Formula  Symmetry  Theory  Predicted bandgap energy [eV]
K3Sc10Ti2Tl3S22  C2/c  ML-HSE  1.85
Gd2Y3Al27O48  R-3  ML-HSE  6.48
YSeAt  P4/nmm  ML-HSE  2.49
CaAl6Te10  C2  ML-HSE  2.48
MgMn3V16Zn4O40  C2/c  ML-HSE  1.82
BaCr2RuO6  P-1  ML-HSE  2.07
Cs2GeSe3  Cmcm  ML-HSE  2.16
Sr(BrO3)2  P-3  ML-HSE  6.07
K3Y2AcSe6  C2/m  ML-HSE  3.01
Ca2LaYGe4  P2/m  ML-HSE  0.00
Al3GaS6  Cmc2_1  ML-HSE  3.58
Ga2AsF3  C2  ML-HSE  2.17